Estimates, from a fitted model

# ML-estimated Debye temperature θ_D [K]
CB2IPt2 257
CuTmSr10Sb7 219
Ni2LaB2N 460
ZrAgCsTe3 141
Al5Pr2La3O15 579
Sn13V6Mn7Gd2 322
ScGd4Y 190
Mg2Ge0.7Sn0.3 432
Ca2BaP2 294
GeLiPd 271
TmCoC2 461
Y3ZrSnAs5Pd8 245
SiRe2 362
Re2AgO6 (Fd-3m) 352
SnZrSe 335
SbCo2 (Fd-3m) 328
Sr2CuTe0.91W0.09O6 392
LaBa3P 120
La0.18Y0.82 206
Ti2AlC0.29Sn0.71 443
Ba0.97Ce0.03 (Im-3m) 108
Sc2Ir3B 363
ZnKPH2O5 373
S4Pd3Ge16 (C2/m) 281